Learned estimates of DFT results for materials that may not exist

- orthorhombic BaGeO3 (P212121, orthorhombic), O-site N (N_O): ML-r2SCAN with HSE06 band edges (remark: further charges may be stable) ε(0/-) − Ev 2.28 eV